# Properties predicted by machine learning for real and hypothetical materials

When HfO16Si7 (space group Fmmm, #69) is calculated with ML-DFT-r2SCAN, the r2SCAN-calculated ε_inf is 2.71.
We ran ML-r²SCAN+rVV10 with HSE06 band edges on zirconium disilicide (021) [Cmcm] on top of lithium oxide (111) [Fm-3m] (remark: this method failed a lab check) and found that its n-type Schottky barrier is 4.35 eV.
When Ba2MgZnMo4O16 (space group P41) is calculated with ML-DFT-HSE06, the estimated band-gap energy is 5.19 eV.
When the Mg3Ba–a-HfO2 interface, interfacial oxygen 4.5 nm⁻² is calculated with ML-DFT-r2SCAN (remark: a learned potential made the glass), the unrelaxed interfacial separation energy per unit area is 2.75 J m⁻².
We ran ML-DFT-r2SCAN on a-Fe71Ni19Nb10 (remark: a learned potential made the glass) and found that its mass per unit volume is 8.06 g/cm3.
We ran ML-DFT-r2SCAN on a (1 0 0) slab of BiLi6NdO10Sr2 (space group P21/c, #14) (remark: 4f levels left out) and found that its valence band maximum below the vacuum level is 4.56 eV.
We ran an ML model of a dielectric-dependent hybrid with spin–orbit coupling on the potassium tantalate/Ba0.5Sr0.5Sn0.75Ge0.25O3 interface on SrTiO3(001) (remark: this method failed a lab check) and found that its CBM of Ba0.5Sr0.5Sn0.75Ge0.25O3 relative to KTaO3 is -0.34 eV.
We ran ML-DFT-r2SCAN on C6Ge4MgPbY12 (space group P-6, #174) and found that its heat of formation is -0.65 eV atom⁻¹.
We ran ML-r²SCAN with HSE06 band edges on Ce on Ca's site in CaCuSF (space group P4/nmm) (in the growth that favours it most) (remark: further charges may be stable) and found that its midgap formation energy is 1.40 eV.
When an Ir substitutional on Li (Ir(Li)) in As5Li11Ti (space group Cm, #8) is calculated with ML-DD-RSH-CAM (remark: further charges may be stable), the (0/−) charge transition level above the VBM is 1.36 eV.
When MnRb2S4Sn (space group I-4, #82) is calculated with ML-r²SCAN+rVV10, the CBM effective mass is 1.09 m_0.
When Cs2NiCl5 (space group P4/mmm) is calculated with ML-r²SCAN+U+rVV10, the CBM effective mass is 3.9 m_0.
When glassy 56SiO2-27SrO-17MgO (mol%) is calculated with ML-DFT-r2SCAN (remark: a learned potential made the glass), the low-frequency dielectric constant is 7.7.
When Ba3O9PbW2 (space group C2, #5) is calculated with ML-r²SCAN+U, the CBM effective mass is 2.75 m_0.
We ran ML-DD-RSH-CAM on a Mg substitutional on O (Mg(O)) in Ba2O6SbTb (space group Fm-3m, #225) (remark: further charges may be stable; 4f levels left out) and found that its (0/−) charge transition level above the VBM is 5.27 eV.
We ran ML-DFT-r2SCAN on glassy Ge42Ga58 (remark: a learned potential made the glass) and found that its low-frequency dielectric constant is 21.3.
We ran ML-DFT-r2SCAN on the La_Nb–Nb_La double antisite in La2NbPt9 (space group P4/mmm, #123) (charge: 0) and found that its swap energy ΔE_swap for two nearby atoms is 0.89 eV.
We ran ML-r²SCAN+rVV10 on Br2LaO2Pu (space group P4mm, #99) and found that its hole eff. mass is 27.1 m_0.
When the Sc_Al–Al_Sc double antisite in Al4LaSc (space group R-3m, #166) (charge: 0) is calculated with ML-DFT-r2SCAN, the swap energy ΔE_swap for two nearby atoms is 1.51 eV.
We ran ML-r²SCAN+rVV10 with HSE06 band edges on the strontium zirconate (010) [Pnma]/lithium orthotantalate (001) [C2/c] heterojunction and found that its VBM of SrZrO3 relative to Li3TaO4 is 0.46 eV.
When the (100) surface of KSr2GaP3 (space group C2/m) is calculated with ML-DFT-r2SCAN, the surface formation energy is 0.44 J m⁻².
We ran ML-r²SCAN+rVV10 on a (0 1 0) slab of SeSnV (space group Pmn21, #31) and found that its electron work function is 4.61 eV.
We ran ML-DFT-r2SCAN on a (10-12) slab of Al3Nb2Zn (space group P63/mmc, #194) and found that its electron work function is 4.24 eV.
When migration of the Te vacancy in arsenic telluride (As2Te3) (space group R-3m, #166) (ion charge: -2, path: the easiest) is calculated with ML-HSE06 on a learned potential's paths, the diffusion energy barrier is 0.70 eV.
When Ca3Cu3Zn (space group Cmcm, #63) is calculated with ML-DFT-r2SCAN, the plasma energy ħω_p is 3.72 eV.
We ran ML-DFT-r2SCAN on fluorine in nickel at 800 K and found that its intergranular segregation free energy is -1.42 eV.
We ran ML-DFT-r2SCAN on GeNaNi6Pt3 (space group Cm, #8) and found that its shear modulus is 62 GPa.
When a P substitutional on S (P(S)) in sodium sulfide (Na2S) (space group Fm-3m, #225) is calculated with ML-r²SCAN with HSE06 band edges (remark: further charges may be stable), the (+/0) charge transition level above the VBM is 0.80 eV.
We ran ML-r²SCAN+rVV10 on the neodymium monosulfide (100) [Fm-3m]/tungsten carbide (10-10) [P-6m2] interface (remark: this method failed a lab check) and found that its work of separation W_sep is 2.51 J m⁻².
We ran ML-HSE06 with spin–orbit coupling on GaSb/Hg0.375Zn0.625Se on InP(001) (remark: this method failed a lab check) and found that its CBM of Hg0.375Zn0.625Se relative to GaSb is -0.90 eV.
When the InAlN (In content 25%)/AlGaN (Al content 87.5%) interface on AlN(0001) is calculated with ML-HSE06 with spin–orbit coupling (remark: this method failed a lab check), the VBM of In0.25Al0.75N relative to Al0.875Ga0.125N is 0.64 eV.
When Br3Cs10H5I2O5 (space group Fdd2, #43) is calculated with ML-DFT-HSE06, the estimated band-gap energy is 4.52 eV.